| formula | space group | theory | result |
|---|---|---|---|
| SnH2 | P212121 | ML-r2SCAN+rVV10 | estimated band gap 1.86 eV |
| CsMnNiO6 | Fd-3m | ML-r2SCAN+rVV10 | shear modulus 57 GPa |